Fe3LaSr2O8 (P4/mmm, no. 123), neutral vacancy on the Sr sublattice, Sr-rich by ML-r2SCAN+U → formation energy 7.2 eV
amorphous MoW (atomic ratio Mo:W = 51:49) by ML-r2SCAN meta-GGA (remark: a learned potential made the glass; the modulus is about 15% above a fully relaxed glass's) → elastic modulus (E) 203 GPa
Ni3Nb on top of amorphous zirconia, interfacial oxygen 2 nm⁻² by ML-r2SCAN meta-GGA (remark: a learned potential made the glass) → ideal work of separation with unrelaxed surfaces 3.2 J m-2
NbTiSrAgO6 (P3m1, no. 156) by ML-r2SCAN meta-GGA → high-frequency relative permittivity 5.9